Surrogate-model predictions

## hexagonal La2O3 in P-3m1, diffusion of O-site Cl via O vacancies, q = +3
surrogate HSE06 results
migration barrier: 1.34 eV

## cadmium telluride CdTe, diffusion of Cd-site Sc via Cd vacancies, q = -1
estimated HSE06 results
migration barrier: 1.23 eV

## GeO2 in P42/mnm, Pd migration by the interstitial mechanism, rutile, charge +4
estimated HSE06 results
migration barrier: 1.94 eV

## rhombohedral LaAlO3 in R-3c, Co diffusing interstitially, q = +3
ML-r²SCAN results
migration barrier: 2.88 eV